Neural-network predictions for known or invented materials (not calculations).

ML-DFT (r2SCAN) predicts that Zr2Si on β-Ga2O3(001) has an interface energy of -2.62 J/m².